Learned estimates of DFT results for possibly hypothetical materials (not simulated directly)

We ran ML-r2SCAN meta-GGA on hexagonal Zn₃Ho₄ in P6/mmm, hexagonal and found that its R at λ = 450 nm is 52 %.